Estimates for ideal, clean interfaces

Within ML-predicted r²SCAN+rVV10, K<sub>2</sub>S(111) deposited on CaMg<sub>2</sub>As<sub>2</sub>(10-11) is found to have an interfacial work of separation of 0.4 J/m^2.

Within ML-predicted r²SCAN+rVV10, Au(111) on C-ended Ti3AlC(001) (antiperovskite structure) (remark: this method has passed no lab check, and failed one on pairs that react) is found to have an interfacial work of separation of 2.6 J/m^2.

Mo<sub>5</sub>Si<sub>3</sub>(101) deposited on AlInN<sub>2</sub>(010) [wurtzite (10-10)] was studied in ML-predicted r²SCAN+rVV10 (remark: this method failed a lab check: work of separation), where its interfacial work of separation equals 3 J/m^2.

Hf<sub>2</sub>N<sub>2</sub>S(01-11) deposited on ZrS<sub>2</sub>(0001) was studied in ML-predicted r²SCAN+rVV10, where its interfacial work of separation equals 0.4 J/m^2.

Within ML-predicted r²SCAN+rVV10, P6/mmm YSi2(10-10) on Pm-3m Ca3PN(110) (remark: this method failed a lab check: work of separation) is found to have an interfacial work of separation of 1.2 J/m^2.

Within ML-predicted r²SCAN+rVV10, Pnma Co2Si(101) on I41/a HfGeO4(103) (remark: this method failed a lab check: work of separation) is found to have an interfacial work of separation of 2.2 J/m^2.

Within ML-predicted r²SCAN+rVV10, Nb<sub>5</sub>Ge<sub>3</sub>(101) deposited on Li(110) is found to have an interfacial work of separation of 2 J/m^2.

Pm-3m CoGa(111) on Im-3m Li(100) was studied in ML-predicted r²SCAN+rVV10, where its interfacial work of separation equals 2.6 J/m^2.

Within ML-predicted r²SCAN+rVV10, P-62m TaN(10-11) on I4/mcm CoSn2(100) is found to have an interfacial work of separation of 1.7 J/m^2.

Pmmn Cu3Sn(100) on I41/amd Sn(110) was studied in ML-predicted r²SCAN+rVV10, where its interfacial work of separation equals 1.5 J/m^2.

Fm-3m PrH2(111) on Pm-3m SrMg(110) was studied in ML-predicted r²SCAN+rVV10, where its interfacial work of separation equals 0.9 J/m^2.

Fm-3m CeO2(110) on Pm-3m SrMnO3(110) was studied in ML-predicted r²SCAN+rVV10, where its interfacial work of separation equals 1.3 J/m^2.

Pm-3m LaPd3(100) on Pm-3m CsPbCl3(100) was studied in ML-predicted r²SCAN+rVV10 (remark: this method failed a lab check: work of separation), where its interfacial work of separation equals 1.3 J/m^2.

Within ML-predicted r²SCAN+rVV10, CuSe<sub>2</sub>(001) deposited on ZrIr<sub>3</sub>(100) is found to have an interfacial work of separation of 3.6 J/m^2.

P63/mmc Tc(10-10) on R-3m RbHoSe2(10-14) was studied in ML-predicted r²SCAN+rVV10 (remark: this method failed a lab check: work of separation), where its interfacial work of separation equals 1.5 J/m^2.

Within ML-predicted r²SCAN+rVV10, P-3m1 MgBr2(0001) on R-3m Sr2NI(10-14) is found to have an interfacial work of separation of 0.3 J/m^2.

R-3m As(0001) on Cmcm BaPdS2(110) was studied in ML-predicted r²SCAN+rVV10 (remark: this method failed a lab check: work of separation), where its interfacial work of separation equals 0.4 J/m^2.

Within ML-predicted r²SCAN+rVV10, YSF(0001) deposited on hexagonal CdS(0001)B is found to have an interfacial work of separation of 0.9 J/m^2.

C2/m Nb6C5(11-1) on C2/m CuAl(001) was studied in ML-predicted r²SCAN+rVV10, where its interfacial work of separation equals 3.3 J/m^2.

V<sub>3</sub>B<sub>4</sub>(001) deposited on TiGe<sub>2</sub>(111) was studied in ML-predicted r²SCAN+rVV10, where its interfacial work of separation equals 3.8 J/m^2.

Within ML-predicted r²SCAN+rVV10, Be(0001) on BeAl2O4(101) (olivine structure) (remark: this method failed a lab check: a work of adhesion's change between two substrates) is found to have an interfacial work of separation of 1.2 J/m^2.

NdCd(110) deposited on BaMoO<sub>4</sub>(001) was studied in ML-predicted r²SCAN+rVV10 (remark: this method failed a lab check: work of separation), where its interfacial work of separation equals 1.2 J/m^2.

Within ML-predicted r²SCAN+rVV10, I41md NbP(101) on Immm V3B4(110) is found to have an interfacial work of separation of 3.6 J/m^2.

Within ML-predicted r²SCAN+rVV10, BAsO<sub>4</sub>(100) deposited on CaCN<sub>2</sub>(01-12) is found to have an interfacial work of separation of 0.5 J/m^2.

Within ML-predicted r²SCAN+rVV10, Pbca ZnAs(100) on F-43m BeSe(110) is found to have an interfacial work of separation of 0.4 J/m^2.

TaNi<sub>2</sub>(112) deposited on ScPdSb(110) was studied in ML-predicted r²SCAN+rVV10 (remark: this method failed a lab check: work of separation), where its interfacial work of separation equals 2.9 J/m^2.

Cu(100) deposited on Mo<sub>3</sub>Si(111) was studied in ML-predicted r²SCAN+rVV10, where its interfacial work of separation equals 3.5 J/m^2.

Within ML-predicted r²SCAN+rVV10, Ta(110) deposited on FeAl<sub>3</sub>Si<sub>2</sub>(100) is found to have an interfacial work of separation of 4.1 J/m^2.

Pnma CsPbBr3(010) on R-3m KHoS2(10-14) was studied in ML-predicted r²SCAN+rVV10, where its interfacial work of separation equals 0.6 J/m^2.

Within ML-predicted r²SCAN+rVV10, BeS(110) deposited on AlAs(110) is found to have an interfacial work of separation of 0.3 J/m^2.

Within ML-predicted r²SCAN+rVV10, Cr<sub>3</sub>C(010) deposited on Ge<sub>2</sub>As<sub>2</sub>Te<sub>5</sub>(0001) (remark: this method failed a lab check: work of separation) is found to have an interfacial work of separation of 2.6 J/m^2.

Within ML-predicted r²SCAN+rVV10, P3121 GaPO4(0001) on R-3m CuInO2(01-12) is found to have an interfacial work of separation of 1.3 J/m^2.